Task: estimate the ML-HSE06 with spin–orbit coupling result for the Ga₀.₃₇₅In₀.₆₂₅As/GaSb heterojunction on InP(110) (remark: this method failed a lab check).
Answer: ΔEv (In₀.₆₂₅Ga₀.₃₇₅As relative to GaSb) -0.83 eV

Task: estimate the ML-HSE06 with spin–orbit coupling result for the AlSb₀.₉₃₇₅As₀.₀₆₂₅/Ga₀.₉₃₇₅Al₀.₀₆₂₅Sb heterojunction on GaSb(110) (remark: this method failed a lab check).
Answer: ΔEv (AlAs₀.₀₆₂₅Sb₀.₉₃₇₅ relative to Al₀.₀₆₂₅Ga₀.₉₃₇₅Sb) -0.45 eV

Q: What does ML-HSE06 with spin–orbit coupling give for Al0.625Ga0.375As0.1875Sb0.8125/Zn0.9375Mg0.0625Se on InAs(110) (remark: this method failed a lab check)?
A: The ΔEv (Al₀.₆₂₅Ga₀.₃₇₅As₀.₁₈₇₅Sb₀.₈₁₂₅ relative to Zn₀.₉₃₇₅Mg₀.₀₆₂₅Se) is 1.08 eV.

Task: estimate the ML-HSE06 with spin–orbit coupling result for Hg0.125Zn0.875S0.375Te0.625/ZnS0.9375Te0.0625 on Ge(110) (remark: this method failed a lab check).
Answer: ΔEv (Hg₀.₁₂₅Zn₀.₈₇₅S₀.₃₇₅Te₀.₆₂₅ relative to ZnS₀.₉₃₇₅Te₀.₀₆₂₅) 0.97 eV

Q: What does ML-HSE06 with spin–orbit coupling give for the AlP₀.₉₃₇₅As₀.₀₆₂₅/In₀.₀₆₂₅Al₀.₁₈₇₅Ga₀.₇₅As₀.₃₇₅P₀.₆₂₅ heterojunction on AlP(001) (remark: this method failed a lab check)?
A: The ΔEv (AlAs₀.₀₆₂₅P₀.₉₃₇₅ relative to In₀.₀₆₂₅Al₀.₁₈₇₅Ga₀.₇₅As₀.₃₇₅P₀.₆₂₅) is -0.77 eV.

Task: estimate the ML-HSE06 with spin–orbit coupling result for the Al₀.₃₁₂₅Ga₀.₆₈₇₅As₀.₉₃₇₅P₀.₀₆₂₅/Si heterojunction on Ge(001) (remark: this method failed a lab check).
Answer: ΔEv (Al₀.₃₁₂₅Ga₀.₆₈₇₅As₀.₉₃₇₅P₀.₀₆₂₅ relative to Si) -0.10 eV

Task: estimate the ML-HSE06 with spin–orbit coupling result for the In₀.₇₅Al₀.₁₈₇₅Ga₀.₀₆₂₅As/In₀.₅₆₂₅Al₀.₄₃₇₅As₀.₈₇₅P₀.₁₂₅ heterojunction on InAs₀.₂₅P₀.₇₅(001) (remark: this method failed a lab check).
Answer: ΔEv (In₀.₇₅Al₀.₁₈₇₅Ga₀.₀₆₂₅As relative to In₀.₅₆₂₅Al₀.₄₃₇₅As₀.₈₇₅P₀.₁₂₅) 0.18 eV

Task: estimate the ML-HSE06 with spin–orbit coupling result for the Ga₀.₀₆₂₅In₀.₉₃₇₅As/Ga₀.₈₁₂₅In₀.₁₈₇₅Sb heterojunction on InP(001) (remark: this method failed a lab check).
Answer: ΔEv (In₀.₉₃₇₅Ga₀.₀₆₂₅As relative to In₀.₁₈₇₅Ga₀.₈₁₂₅Sb) -0.79 eV

Q: What does ML-HSE06 with spin–orbit coupling give for the Al₀.₅₆₂₅Ga₀.₄₃₇₅As₀.₅₆₂₅P₀.₄₃₇₅/Al₀.₅₆₂₅Ga₀.₄₃₇₅As₀.₆₈₇₅P₀.₃₁₂₅ heterojunction on GaAs(001) (remark: this method failed a lab check)?
A: The ΔEv (Al₀.₅₆₂₅Ga₀.₄₃₇₅As₀.₅₆₂₅P₀.₄₃₇₅ relative to Al₀.₅₆₂₅Ga₀.₄₃₇₅As₀.₆₈₇₅P₀.₃₁₂₅) is -0.04 eV.

Task: estimate the ML-HSE06 with spin–orbit coupling result for In0.3125Ga0.6875As0.8125Sb0.1875/Zn0.5Cd0.5Se0.375Te0.625 on InP(001) (remark: this method failed a lab check).
Answer: ΔEv (In₀.₃₁₂₅Ga₀.₆₈₇₅As₀.₈₁₂₅Sb₀.₁₈₇₅ relative to Zn₀.₅Cd₀.₅Se₀.₃₇₅Te₀.₆₂₅) 0.31 eV

Task: estimate the ML-HSE06 with spin–orbit coupling result for the Sn₀.₀₉₃₇₅Ge₀.₉₀₆₂₅/GaAs heterojunction on Ge(110) (remark: this method failed a lab check).
Answer: ΔEv (Ge₀.₉₀₆₂₅Sn₀.₀₉₃₇₅ relative to GaAs) 0.80 eV

Task: estimate the ML-HSE06 with spin–orbit coupling result for the Ga₀.₆₈₇₅Al₀.₃₁₂₅As/Ga₀.₁₈₇₅In₀.₈₁₂₅P heterojunction on GaAs(001) (remark: this method failed a lab check).
Answer: ΔEv (Al₀.₃₁₂₅Ga₀.₆₈₇₅As relative to In₀.₈₁₂₅Ga₀.₁₈₇₅P) 0.19 eV

Task: estimate the ML-HSE06 with spin–orbit coupling result for the Sn₀.₀₆₂₅Ge₀.₉₃₇₅/Ge₀.₂₁₈₇₅Si₀.₇₈₁₂₅ heterojunction on Ge(110) (remark: this method failed a lab check).
Answer: ΔEv (Ge₀.₉₃₇₅Sn₀.₀₆₂₅ relative to Si₀.₇₈₁₂₅Ge₀.₂₁₈₇₅) 0.60 eV

Q: What does ML-HSE06 with spin–orbit coupling give for Cd0.75Mg0.25Se/ZnS0.9375Se0.0625 on InP(110) (remark: this method failed a lab check)?
A: The ΔEv (Cd₀.₇₅Mg₀.₂₅Se relative to ZnS₀.₉₃₇₅Se₀.₀₆₂₅) is 0.06 eV.

Q: What does ML-HSE06 with spin–orbit coupling give for the In₀.₁₂₅Al₀.₁₈₇₅Ga₀.₆₈₇₅Sb/Cd₀.₄₃₇₅Zn₀.₅₆₂₅Te heterojunction on InP(001) (remark: this method failed a lab check)?
A: The ΔEv (In₀.₁₂₅Al₀.₁₈₇₅Ga₀.₆₈₇₅Sb relative to Zn₀.₅₆₂₅Cd₀.₄₃₇₅Te) is 0.69 eV.

Task: estimate the ML-HSE06 with spin–orbit coupling result for the In₀.₂₅Ga₀.₇₅As₀.₇₅Sb₀.₂₅/Ga₀.₆₈₇₅In₀.₃₁₂₅As heterojunction on InP(001) (remark: this method failed a lab check).
Answer: ΔEv (In₀.₂₅Ga₀.₇₅As₀.₇₅Sb₀.₂₅ relative to In₀.₃₁₂₅Ga₀.₆₈₇₅As) 0.18 eV

Q: What does ML-HSE06 with spin–orbit coupling give for the GaP₀.₁₂₅As₀.₈₇₅/GaP₀.₈₁₂₅As₀.₁₈₇₅ heterojunction on Ge(001) (remark: this method failed a lab check)?
A: The ΔEv (GaAs₀.₈₇₅P₀.₁₂₅ relative to GaAs₀.₁₈₇₅P₀.₈₁₂₅) is 0.17 eV.

Q: What does ML-HSE06 with spin–orbit coupling give for the Cd₀.₈₁₂₅Zn₀.₁₈₇₅Te/MgTe heterojunction on CdTe(001) (remark: this method failed a lab check)?
A: The ΔEv (Zn₀.₁₈₇₅Cd₀.₈₁₂₅Te relative to MgTe) is 0.70 eV.

Q: What does ML-HSE06 with spin–orbit coupling give for the Ga₀.₃₁₂₅In₀.₆₈₇₅As/MgTe₀.₅Se₀.₅ heterojunction on InP(001) (remark: this method failed a lab check)?
A: The ΔEv (In₀.₆₈₇₅Ga₀.₃₁₂₅As relative to MgSe₀.₅Te₀.₅) is 0.85 eV.

Q: What does ML-HSE06 with spin–orbit coupling give for Al0.5625Ga0.4375As0.625Sb0.375/AlAs0.3125P0.6875 on Ge(110) (remark: this method failed a lab check)?
A: The ΔEv (Al₀.₅₆₂₅Ga₀.₄₃₇₅As₀.₆₂₅Sb₀.₃₇₅ relative to AlAs₀.₃₁₂₅P₀.₆₈₇₅) is 1.15 eV.

Q: What does ML-HSE06 with spin–orbit coupling give for the Mg₀.₅Hg₀.₅S/InP₀.₂₅As₀.₇₅ heterojunction on GaSb(001) (remark: this method failed a lab check)?
A: The ΔEv (Hg₀.₅Mg₀.₅S relative to InAs₀.₇₅P₀.₂₅) is -0.95 eV.

Q: What does ML-HSE06 with spin–orbit coupling give for the Al₀.₈₁₂₅In₀.₁₈₇₅Sb/MgSe₀.₄₃₇₅S₀.₅₆₂₅ heterojunction on In₀.₃₇₅Al₀.₆₂₅As(001) (remark: this method failed a lab check)?
A: The ΔEv (In₀.₁₈₇₅Al₀.₈₁₂₅Sb relative to MgS₀.₅₆₂₅Se₀.₄₃₇₅) is 2.54 eV.

Task: estimate the ML-HSE06 with spin–orbit coupling result for the In₀.₂₅Al₀.₇₅As₀.₆₈₇₅Sb₀.₃₁₂₅/In₀.₁₂₅Ga₀.₈₇₅As₀.₈₁₂₅Sb₀.₁₈₇₅ heterojunction on GaAs(001) (remark: this method failed a lab check).
Answer: ΔEv (In₀.₂₅Al₀.₇₅As₀.₆₈₇₅Sb₀.₃₁₂₅ relative to In₀.₁₂₅Ga₀.₈₇₅As₀.₈₁₂₅Sb₀.₁₈₇₅) -0.10 eV

Task: estimate the ML-HSE06 with spin–orbit coupling result for the ZnS/GaAs heterojunction on GaAs(001) (remark: this method failed a lab check).
Answer: ΔEv (ZnS relative to GaAs) -1.37 eV